Estimates from a network trained on simulations for known or invented materials (not first-principles results):

Q: What does ML-r2SCAN give for the Zr impurity in Ru at T = 650 K?
A: The grain-boundary segregation free energy ΔG_seg is -0.63 eV.